Machine-learning estimates, not calculations

According to surrogate HSE06, a pair made of O-site P and Ga-site Sn in β-Ga2O3 has an association energy (positive means attraction) for P_O′ + Sn_Ga^• ⇌ (P_O–Sn_Ga)^× of 0.66 eV. At the surrogate r2SCAN level, B diffusing interstitially in polar orthorhombic HfO2 (q = +1) shows a migration barrier of 1.11 eV. At the ML-estimated HSE06 level, a pair made of substitutional C and substitutional Pd in Si shows an association energy (positive means attraction) for C_Si^× + Pd_Si^× ⇌ (C_Si–Pd_Si)^× of 0.62 eV. At the ML-predicted HSE06 level, a pair made of Ga-site Mg and Ga-site Nb in GaAs (remark: shallow levels aren't counted) shows a (+1/0) donor level above the valence band of 0.67 eV. According to estimated HSE06, a pair made of Sn-site Mg and Sn-site Y in cassiterite (SnO2) (remark: shallow levels aren't counted) has a (-1/-2) double acceptor level above the valence band of 1.69 eV. At the estimated r2SCAN level, I migration by the vacancy mechanism in Si2N2O (Cmc21) (orthorhombic, on N's site, paired with a vacancy of N, charge +3) shows a migration barrier of 4.32 eV. According to ML-predicted r2SCAN, As diffusing interstitially in GaP (q = +1) has a migration barrier of 0.62 eV. At the ML-HSE06 level, a pair made of Ga-site Re and In-site Sb in CuAu-I ordered InGaAs2 (atomically ordered alloy) shows an association energy (positive means attraction) for Re_Ga^× + Sb_In^•• ⇌ (Re_Ga–Sb_In)^•• of 0.07 eV. At the ML-estimated HSE06 level, a pair made of Si on the C site and Cl at an interstitial site in 4H-SiC (P63mc, hexagonal) shows an association energy (positive means attraction) for Si_C^• + Cl_i^• ⇌ (Si_C–Cl_i)^•• of 0.7 eV. At the ML-estimated HSE06 level, Re diffusing interstitially in tetragonal SnO (q = +1) shows a migration barrier of 1.29 eV. At the ML-estimated HSE06 level, a pair made of Ca-site Nb and F-site P in fluorite CaF2 shows an association energy (positive means attraction) for Nb_Ca^• + P_F^× ⇌ (Nb_Ca–P_F)^• of 2.43 eV. At the ML-estimated r2SCAN level, vacancy-assisted diffusion of substitutional P on C sites in rock-salt TiC shows a migration barrier of 4.37 eV.